P42/mnm CoF2(100) on Fd-3m YNi2(111) by ML-r²SCAN+rVV10 (remark: this method failed a lab check) → work of separation per unit area 2.87 J m-2
amorphous MgO–SiO2–Sc2O3 (52.1 mol% MgO, 43.8 mol% SiO2, 4.2 mol% Sc2O3) by ML-r²SCAN (remark: a learned potential made the glass) → formation energy -3.00 eV per atom
In0.4375Ga0.5625P/In0.5Ga0.5As0.1875P0.8125 on AlAs(001) by ML-HSE06 + SOC (remark: this method failed a lab check) → Ev(In0.4375Ga0.5625P) - Ev(In0.5Ga0.5As0.1875P0.8125) -0.11 eV
K2TiO3 in Cmcm, Cl on O's site, in the growth that favours it most by ML-r²SCAN with HSE06 band edges (remark: further charges may be stable) → E_form (EF at midgap) 0.93 eV